Calculated results with some random noise added

We ran approximate HSE06 on Nb occupying one Hf site paired with Y at a site normally held by Hf at nearest-neighbour distance in monoclinic HfO2 and found that its E_B (neutral) is 3.39 eV.